## Bi2 In1 Ru5 Si2 (P4/mbm)
ML-r2SCAN results
resistivity times mean free path along best axis: 14 ×10⁻¹⁶ Ω m²

## Ga11 Pt4 Sc7 Y6 (Cmmm)
ML-r²SCAN+rVV10 results
resistivity times mean free path along best axis: 20 ×10⁻¹⁶ Ω m²

## Ir1 O6 Rh1 Sr2 (C2/m)
ML-r2SCAN results
resistivity times mean free path along best axis: 38 ×10⁻¹⁶ Ω m²

## Ba1 Ge2 Mn3 (P63/mmc)
ML-r2SCAN results
resistivity times mean free path along best axis: 19 ×10⁻¹⁶ Ω m²

## Ba3Al19Ir2Pt (I4/mmm)
ML-r²SCAN+rVV10 results
resistivity times mean free path along best axis: 21 ×10⁻¹⁶ Ω m²

## Ag6 Te2 Zn1 (C2/m)
ML-r2SCAN results
resistivity times mean free path along best axis: 30 ×10⁻¹⁶ Ω m²

## Ca12Po2Ge16Pb9 (Pmn21)
ML-r2SCAN results
resistivity times mean free path along best axis: 28 ×10⁻¹⁶ Ω m²

## Mo3 P4 V3 (Amm2)
ML-r2SCAN results
resistivity times mean free path along best axis: 16 ×10⁻¹⁶ Ω m²

## Cu1 Pd1 Rh1 Se4 (Imma)
ML-r2SCAN results
resistivity times mean free path along best axis: 81 ×10⁻¹⁶ Ω m²

## Co6 P1 Sb1 (C2/m)
ML-r²SCAN+rVV10 results
resistivity times mean free path along best axis: 10 ×10⁻¹⁶ Ω m²

## Hf1 Nb1 Ta1 (Pnma)
ML-r2SCAN results
resistivity times mean free path along best axis: 8 ×10⁻¹⁶ Ω m²

## Ca6 Cu2 Pd1 (Immm)
ML-r2SCAN results
resistivity times mean free path along best axis: 23 ×10⁻¹⁶ Ω m²